Predictions of a model fitted to DFT (not simulated directly).

[ML-r2SCAN+rVV10] Fd-3m MgRh2O4(111) on Pm-3m NbO(110), fit 3 (remark: this method failed a lab check): interface separation energy = 3.69 J/m²